Surrogate-model predictions

Task: estimate the surrogate HSE06 result for Cd substituting for Y adjacent to a single K atom replacing Y in cubic Y2O3.
Answer: charge-conserving binding energy for Cd_Y(-1) + K_Y(-2) → Cd_Y–K_Y(-3) -0.22 eV

Task: estimate the ML-HSE06 result for the C_O-Si_O complex in α-quartz SiO2.
Answer: binding energy (positive if they attract) (Fermi level at the valence band's top) 0.56 eV

Q: What does ML-HSE06 give for the C_Ga-Ga_i pair in hexagonal GaN?
A: The binding energy (positive if they attract) (between neutral defects) is 4.29 eV.

Task: estimate the ML-predicted HSE06 result for substitutional Sn on the Ca site in the first coordination shell of one Si atom in place of a host Ca atom in fluorite CaF2.
Answer: binding energy (positive if they attract) (Si_Ca(+2) + Sn_Ca(0) → Si_Ca–Sn_Ca(+2)) 0.99 eV